Output of a DFT surrogate for known or invented materials (not simulated directly).

We ran an ML model of a dielectric-dependent hybrid+SOC on β-Al0.75In0.5Ga0.75O3/β-Al1.25In0.25Ga0.5O3 on β-AlGaO3(−201) (remark: this method failed a lab check) and found that its barrier height for electrons going from β-Al0.75In0.5Ga0.75O3 to β-Al1.25In0.25Ga0.5O3 is 0.65 eV.

We ran ML-r²SCAN on hexagonal Ru12Zn2P7 (ruthenium zinc phosphide) in P-6 and found that its unscreened plasma frequency is 1.88 eV.